A fitted model's guesses for known or invented materials (not first-principles results).

Crystal  Symmetry  Functional  Result
orthorhombic Rb2LiInSb2  Ibam, No. 72  ML-r2SCAN with spin–orbit coupling  conduction spin splitting coefficient α 0.0000 eV Å
HfTiSc  P1  ML-DFT-r2SCAN  mean phonon frequency 154 cm-1
tetragonal ThCoGa  P4_2/mmc, No. 131  ML-DFT-r2SCAN  states at Fermi level 0.65 per eV per atom
orthorhombic CaCe2Y4Sb2Rh3  Fmm2, No. 42  ML-DFT-r2SCAN  wavelength (dip in reflectance) 518 nm